Machine-learning estimates, not calculations

Calculations on a Sc–Pt defect pair (Sc_Si–Pt_Si) in 4H-SiC with surrogate hybrid DFT (HSE06) (remark: shallow levels aren't counted) yield a trap level Et − Ev (−1/−2) of 1.88 eV. Calculations on Zr migration by the vacancy mechanism in GaSb in F-43m (zinc-blende, on Ga's site, paired with a vacancy of Ga, charge -4) with surrogate DFT (r2SCAN) yield a migration barrier of 2.01 eV.